README: all listed values are machine-learned estimates of what the stated method would give and should not be cited as calculations or measurements. Some random noise has been added.

Within ML-r²SCAN, the bulk-to-interface transfer energy (dopant energy at the best interface site minus that in the semiconductor) for Bi occupying one Si site at the junction of tantalum carbide and silicon(001) (remark: an idealized interface) comes to -0.7 eV.
Note that the ML-HSE06 binding energy (positive if they attract) (between neutral defects) for a Si vacancy adjacent to a Sb substitutional on Si (VSi–SbSi) in 3C-carborundum (F-43m) is about 2.1 eV.
The binding energy (positive if they attract) (between neutral defects) for the Ta_Ge-Agᵢ complex in diamond-cubic Ge, according to ML-HSE06, is 0.70 eV.
Evaluating the binding energy for neutral pair from neutral constituents (positive if bound) for the Mg_Zr-Wᵢ associate in monoclinic zirconium oxide with ML-HSE06 gives 6.2 eV.
Our ML-r2SCAN+rVV10 estimate of the work of separation (relaxed, with the impurity staying on whichever surface gives the lower energy) for tetragonal zirconia-type hafnium oxide (101) covered first with H at an areal density of 4.5 nm^-2 and then with tantalum(110) (remark: this method failed a lab check: a work of adhesion's change between two substrates) is 1.9 J m-2.
The entry for the (Al_Ge–Mo_i) defect complex in α-germanium records the ML-HSE06 pairing energy for neutral defects (energy released on pairing) as 1.5 eV.
For chromium(110) bonded to niobium monoboride (111) with 1.3e15 atoms/cm² of Cl in between (remark: not checked against measurements), the ML-r²SCAN relaxed adhesion energy (work per area to split the interface, minimized over which surface keeps the impurity) is about 1.89 J m-2.
